formula	symmetry	system	functional	remark	result
Nb3Sb2Te5	I-43m, cubic	Rh at the Te position	ML-r2SCAN with HSE06 band edges	further charges may be stable	E(+/0) - E_VBM 0.40 eV
K2BeS2	Ibam	(211) surface	ML-r2SCAN+rVV10	-	ionization potential (IP) 3.65 eV
Sr16Re4Tc2O37	Pmn21, orthorhombic	-	ML-r2SCAN	-	hole effective mass 13.0 m_0
CuAu3P4	C2/m, monoclinic	-	ML-r2SCAN+rVV10	-	rigidity modulus 30.2 GPa
amorphous SiO2/HfO2 with an oxide layer of 50% Ac and 50% Tl	-	-	ML-r2SCAN	a learned potential made the glass; this method failed a lab check; the HfO2 is largely crystalline	change in threshold voltage -0.909 V
Si0.875Ge0.125/Ga on Si(001)	-	-	ML-HSE06 + SOC	this method failed a lab check	Ec(Ga) - Ec(Si0.875Ge0.125) 0.32 eV
amorphous Zn54Ge46 oxide	-	-	ML-r2SCAN+rVV10	a learned potential made the glass	Young modulus 78 GPa
MgH(CaH)	P21, monoclinic	(10-1) slab	ML-r2SCAN+rVV10	-	ionization potential (IP) 3.48 eV
Ca3SnTe4	C2/m, monoclinic	-	ML-r2SCAN+rVV10	-	estimated VBM–CBM gap 1.69 eV
Sr3Hg3Bi2	Cmcm, orthorhombic	-	ML-r2SCAN	-	K0 35.1 GPa
Al8SiB4C6	Pmn21, orthorhombic	-	ML-r2SCAN	-	r2SCAN high-frequency relative permittivity 9.4
CuAu(101) on top of ZnWO4(010) (wolframite type)	-	-	ML-r2SCAN+rVV10 with HSE06 band edges	-	barrier height ΦBn 0.89 eV